cubic MgY2Te4 (Fd-3m); ML-r2SCAN+rVV10; mh* (DOS): 1.55 m0
Zr3Ga2N (P-1), (001) surface; ML-DFT (r2SCAN); azimuthally averaged tensile surface stress: 1.25 N/m
monoclinic InCuTeS3 (P21/m), at 300 K; ML-DFT (r2SCAN); phonon thermal conductivity (κph): 1.47 W m⁻¹ K⁻¹
hexagonal Ni3Ba2O8 (P63mc); ML-r2SCAN+U shifted to the HSE06 gap; index of refraction at 589 nm for light polarized perpendicular to the c-axis: 2.80